Machine-learning estimates, not calculations

We ran surrogate r²SCAN+rVV10 on Pm-3m ScRh3 (110)/P21/m Nb2Se3 (10-1) and found that its interfacial work of separation is 1.97 J m⁻². When Im-3m Nb (110)/F-43m NdPdBi (110) is calculated with surrogate r²SCAN+rVV10 (remark: this method failed a lab check: work of separation), the interfacial work of separation is 2.75 J m⁻². When I4/mmm In (001)/I41/amd Sn (101) is calculated with surrogate r²SCAN+rVV10, the interfacial work of separation is 0.97 J m⁻². We ran surrogate r²SCAN+rVV10 on P4/nmm Ta2Se (001)/R3m InSe (0001) (remark: this method failed a lab check: work of separation) and found that its interfacial work of separation is 0.36 J m⁻². When R-3m Sr2NBr (10-14)/P4mm PbTiO3 (100) is calculated with surrogate r²SCAN+rVV10, the interfacial work of separation is 2.69 J m⁻². When P63/mmc Ta3AlC2 (0001)/Fm-3m ThGe (100) is calculated with surrogate r²SCAN+rVV10, the interfacial work of separation is 3.24 J m⁻². When Pm-3m HoTl (110)/Fd-3m LaMg2 (110) is calculated with surrogate r²SCAN+rVV10, the interfacial work of separation is 1.97 J m⁻². When F-43m TiCoSb (110)/R-3m CuGaO2 (11-20) is calculated with surrogate r²SCAN+rVV10, the interfacial work of separation is 1.63 J m⁻². We ran surrogate r²SCAN+rVV10 on Fd-3m YPt2 (110)/Im-3m Mo (110) and found that its interfacial work of separation is 4.05 J m⁻². We ran surrogate r²SCAN+rVV10 on C2/m Pt3Si(110) on Pmmn Cu3Sn(100) and found that its interfacial work of separation is 2.99 J m⁻². We ran surrogate r²SCAN+rVV10 on Cmcm TiSi2 (010)/P-3m1 ZrTe2 (0001) and found that its interfacial work of separation is 1.34 J m⁻². We ran surrogate r²SCAN+rVV10 on R-3m Bi(0001) on I4/mmm WSi2(001) and found that its interfacial work of separation is 0.88 J m⁻². We ran surrogate r²SCAN+rVV10 on P63/mmc MoS2 (0001)/R-3m RbTbSe2 (0001) and found that its interfacial work of separation is 0.29 J m⁻². We ran surrogate r²SCAN+rVV10 on P63/mmc Ta2GaC (0001)/Immm Li2PdO2 (001) (remark: this method failed a lab check: work of separation) and found that its interfacial work of separation is 2.82 J m⁻². When P-3m1 La2O3(01-11) on I41/a CaWO4(001) is calculated with surrogate r²SCAN+rVV10, the interfacial work of separation is 1.06 J m⁻². We ran surrogate r²SCAN+rVV10 on Pm-3m MgAg (110)/I4/mcm CuAl2 (110) and found that its interfacial work of separation is 1.98 J m⁻². We ran surrogate r²SCAN+rVV10 on Pm-3m YPt3(110) on P21/m NbSe3(001) and found that its interfacial work of separation is 2.11 J m⁻². When Pm-3m Pd3Sn(100) on I41/a SrMoO4(001) is calculated with surrogate r²SCAN+rVV10 (remark: this method failed a lab check: work of separation), the interfacial work of separation is 0.87 J m⁻². We ran surrogate r²SCAN+rVV10 on Fd-3m YNi2 (110)/P-62m NaO (10-10) (remark: this method failed a lab check: work of separation) and found that its interfacial work of separation is 2.91 J m⁻². We ran surrogate r²SCAN+rVV10 on P4/mmm TiAl (101)/Pm-3m Pd3Sn (111) and found that its interfacial work of separation is 3.85 J m⁻². We ran surrogate r²SCAN+rVV10 on P6/mmm NbAu2 (11-20)/I-42m Ag2BaGeS4 (100) (remark: this method failed a lab check: work of separation) and found that its interfacial work of separation is 1.66 J m⁻². We ran surrogate r²SCAN+rVV10 on F-43m GaSb (110)/F-43m GaP (110) and found that its interfacial work of separation is 0.81 J m⁻². We ran surrogate r²SCAN+rVV10 on Fd-3m LaNi2 (110)/C2/c SrAl4O7 (001) (remark: this method failed a lab check: work of separation) and found that its interfacial work of separation is 1.8 J m⁻². We ran surrogate r²SCAN+rVV10 on Pm-3m Ca3PN (110)/P3221 SiO2 (10-11) and found that its interfacial work of separation is 2.44 J m⁻².